# ML estimates for real and hypothetical materials

With ML-r2SCAN, we obtain for V4Au2C3 in C2/m, no. 12 a bulk modulus B of 203 GPa.